formula, space group, case, functional, remark, result
"InₓGa₁₋ₓAs (x = 0.375)/In₀.₄₃₇₅Al₀.₄₃₇₅Ga₀.₁₂₅As₀.₃₁₂₅P₀.₆₈₇₅ heterojunction, coherently strained to (001)-oriented GaAs", -, -, ML-HSE06 + SOC, this method failed a lab check, hole barrier from the first layer into the second 0.65 eV
"Sc₂Te₃(001) deposited on AlN(112̄0), coincidence cell 3", -, -, ML-r2SCAN+rVV10 with HSE06 band edges, -, valence offset (film less substrate) 2.49 eV
LaMg₂NbN₄ (lanthanum magnesium niobium nitride), Pmn2₁, "point defect Au(Nb), at the chemical potential limit most favorable to the defect", ML-r2SCAN with HSE06 band edges, further charges may be stable, formation energy with Fermi level in mid gap 4.96 eV
Rh(111) on N-terminated Ta₂N(0001), -, -, ML-r2SCAN+rVV10, this method failed a lab check, work of separation 2.75 J/m²
Ta(110) on BaF₂(111), -, -, ML-r2SCAN+rVV10 with HSE06 band edges, -, electron barrier 2.36 eV
Au(001) on VSi₂(0001), -, -, ML-r2SCAN+rVV10, this method failed a lab check, work of separation 2.64 J/m²
Ag₇SeS₃, P2₁/c, (100)-oriented surface, ML-r²SCAN, -, work function 5.45 eV
La₅Bi₄S (lanthanum bismuth sulfide), I4/m, (001)-oriented surface, ML-r2SCAN+rVV10, -, work function 3.36 eV
Sr2CuTeO6, Fddd, -, ML-HSE, -, predicted band gap 3.57 eV
Na₃Al₂As₃ (sodium aluminum arsenide), Pmn2₁, temp. 300 K, ML-r²SCAN, -, isotopically pure lattice thermal conductivity 1.46 W/(m K)
spinel Cr₂ZnSe₄, -, "point defect V(Zn)⁰, Zn-rich conditions", ML-r²SCAN, -, formation energy 2.51 eV
"Pt₃V/amorphous Al₂O₃ interface, interfacial oxygen 4.5 nm⁻²", -, -, ML-r²SCAN, a learned potential made the glass, unrelaxed work of separation 2.19 J/m²
Lu₆Zr₅CuO₂₀ (lutetium zirconium copper oxide), P1, -, ML-r²SCAN, -, formation energy -3.61 eV/atom
"non-crystalline Se-Sb-As (13 at.% Sb and 9 at.% As, balance Se)", -, -, ML-r2SCAN with HSE06's shift, a learned potential made the glass; this method failed a lab check, predicted Tauc gap 1.32 eV
"In₀.₆₂₅Al₀.₃₁₂₅Ga₀.₀₆₂₅As₀.₇₅P₀.₂₅/InₓGa₁₋ₓAs (x = 0.75) heterojunction, coherently strained to (110)-oriented InP", -, -, ML-HSE06 + SOC, this method failed a lab check, electron barrier from the first layer into the second -0.44 eV
SrZr2Rh5, Pbam, -, ML-r²SCAN, -, plasma frequency 3.22 eV
PbCuPuS₃ (lead copper plutonium sulfide), P2₁/m, point defect S(Pb), ML-r2SCAN with HSE06 band edges, further charges may be stable, transition level above valence band (0/-1) 0.46 eV
Dy₃TeO₉B, P6₃, -, ML-r²SCAN, 4f levels left out, predicted band gap 4.30 eV
intermetallic SrCo₂Ga₂, P1, (101̄)-oriented surface, ML-RPBE, -, adsorption energy of O by RPBE -1.02 eV
Rh₃GaSnSe₂ (rhodium gallium tin selenide), R3̄m, "point defect V(Se)⁰, Se-rich conditions", ML-r²SCAN, -, formation energy 2.59 eV
intermetallic Sn₅Bi₂, C2/c, (100)-oriented surface, ML-r²SCAN, -, surface energy 0.31 J/m2
Li3BS3, Pnma, "Te on S's site, in the growth that favours it most", ML-r2SCAN with HSE06 band edges, further charges may be stable, formation energy with Fermi level in mid gap 0.99 eV
ordered Ge₀.₄Si₀.₆Se, Pnma, (001)-oriented surface, an ML model of the study of adsorption in HSE06 (starting from r2SCAN+rVV10's structures), -, adsorption energy of O by HSE06 0.83 eV
NaTl2NpCl8, P2/m, -, ML-HSE, -, predicted band gap 0.65 eV